Surrogate-model predictions

PrHg(100) deposited on rhombohedral BaTiO3(11-20) was studied in surrogate r2SCAN+rVV10 (remark: this method failed a lab check: work of separation), where its ideal work of separation (W_sep) equals 1.78 J m-2.
the Pb(001)/Ni2Si(210) interface was studied in surrogate r2SCAN+rVV10 (remark: this method has passed no lab check, and failed one on pairs that react), where its separation work equals 1.68 J m-2.
CrSBr(001) deposited on Cs2SnCl6(110) was studied in surrogate r2SCAN+rVV10, where its ideal work of separation (W_sep) equals 0.14 J m-2.
Within surrogate r2SCAN+rVV10, Ni3B(010) deposited on Co2B(101) is found to have an ideal work of separation (W_sep) of 4.88 J m-2.
Within surrogate r2SCAN+rVV10, HfH2(101) deposited on Ag2BaSnSe4(010) (remark: this method failed a lab check: work of separation) is found to have an ideal work of separation (W_sep) of 1.28 J m-2.
Pm-3m SmRh(100) on Pbcn W2C(010) was studied in surrogate r2SCAN+rVV10, where its ideal work of separation (W_sep) equals 4.72 J m-2.
I4/mmm Ba2ZrO4(001) on P63/mmc YCuO2(11-20) was studied in surrogate r2SCAN+rVV10, where its ideal work of separation (W_sep) equals 1.36 J m-2.
MnAs(10-10) deposited on AlGaN2(100) [wurtzite (11-20)] was studied in surrogate r2SCAN+rVV10 (remark: this method failed a lab check: work of separation), where its ideal work of separation (W_sep) equals 1.08 J m-2.
the Sr(111)/Pb-terminated PbTiO3(100) interface was studied in surrogate r2SCAN+rVV10 (remark: this method failed a lab check: a work of adhesion's change between two substrates), where its separation work equals 1.02 J m-2.
Within surrogate r2SCAN+rVV10, Mo3Ge(111) deposited on TlBiS2(0001) (remark: this method failed a lab check: work of separation) is found to have an ideal work of separation (W_sep) of 1.68 J m-2.
Within surrogate r2SCAN+rVV10, Fm-3m Cu(111) on P42/ncm AuBr(001) (remark: this method failed a lab check: work of separation) is found to have an ideal work of separation (W_sep) of 0.46 J m-2.
the Ti(0001)/La-terminated La2SiO5(010) interface was studied in surrogate r2SCAN+rVV10 (remark: this method failed a lab check: a work of adhesion's change between two substrates), where its separation work equals 1.84 J m-2.
Within surrogate r2SCAN+rVV10, ZrSi2(001) deposited on HfS3(001) (remark: this method failed a lab check: work of separation) is found to have an ideal work of separation (W_sep) of 0.76 J m-2.
K3P(10-10) deposited on RbAgO(101) was studied in surrogate r2SCAN+rVV10, where its ideal work of separation (W_sep) equals 0.57 J m-2.
Within surrogate r2SCAN+rVV10, Bi(0001) deposited on Mo(110) is found to have an ideal work of separation (W_sep) of 1.52 J m-2.
Within surrogate r2SCAN+rVV10, Ho(10-10) deposited on La3TaO7(100) (remark: this method failed a lab check: work of separation) is found to have an ideal work of separation (W_sep) of 1.87 J m-2.
Within surrogate r2SCAN+rVV10, Sn(101) deposited on CaCd2As2(0001) (remark: this method failed a lab check: work of separation) is found to have an ideal work of separation (W_sep) of 0.72 J m-2.
Within surrogate r2SCAN+rVV10, Mg2Si(110) deposited on Mg2SiO4(100) is found to have an ideal work of separation (W_sep) of 0.83 J m-2.
Within surrogate r2SCAN+rVV10, the Cr(110)/Pd2Si(0001) interface (remark: this method has passed no lab check, and failed one on pairs that react) is found to have a separation work of 3.33 J m-2.
Within surrogate r2SCAN+rVV10, the Sc(0001)/Si-terminated Ti3SiC2(0001) interface (remark: this method has passed no lab check, and failed one on pairs that react) is found to have a separation work of 4.15 J m-2.
Within surrogate r2SCAN+rVV10, the Au(111)/LaPO4(001) interface (remark: this method failed a lab check: a work of adhesion's change between two substrates) is found to have a separation work of 0.57 J m-2.
the Zr(0001)/HfSiO4(100) interface was studied in surrogate r2SCAN+rVV10 (remark: this method failed a lab check: a work of adhesion's change between two substrates), where its separation work equals 1.73 J m-2.
Within surrogate r2SCAN+rVV10, ScAs(100) deposited on PdCoO2(0001) is found to have an ideal work of separation (W_sep) of 3.53 J m-2.
Within surrogate r2SCAN+rVV10, Cu(110) deposited on GaPO4(10-12) (remark: this method failed a lab check: work of separation) is found to have an ideal work of separation (W_sep) of 1.54 J m-2.
P6/mmm ScB2(11-20) on I4/mcm Zr2Si(101) was studied in surrogate r2SCAN+rVV10, where its ideal work of separation (W_sep) equals 3.22 J m-2.
Within surrogate r2SCAN+rVV10, Ti2Se(110) deposited on Ni2Si(100) is found to have an ideal work of separation (W_sep) of 3.83 J m-2.
Within surrogate r2SCAN+rVV10, I4/mmm ZrH2(112) on P42/mnm TaO2(100) is found to have an ideal work of separation (W_sep) of 1.78 J m-2.
Within surrogate r2SCAN+rVV10, Fd-3m LuIr2(111) on R-3 CaSnO3(01-12) (remark: this method failed a lab check: work of separation) is found to have an ideal work of separation (W_sep) of 2.31 J m-2.
Within surrogate r2SCAN+rVV10, Pm-3m ScPt(111) on F-43m GaAs(110) (remark: this method failed a lab check: work of separation) is found to have an ideal work of separation (W_sep) of 1.82 J m-2.
BeS(110) deposited on InSe(0001) (P63/mmc) was studied in surrogate r2SCAN+rVV10, where its ideal work of separation (W_sep) equals 0.22 J m-2.
Within surrogate r2SCAN+rVV10, Y3Ge4(001) deposited on Ge2As2Te5(0001) (remark: this method failed a lab check: work of separation) is found to have an ideal work of separation (W_sep) of 1 J m-2.
Within surrogate r2SCAN+rVV10, Ni(111) deposited on Co2Al9(101) is found to have an ideal work of separation (W_sep) of 3.79 J m-2.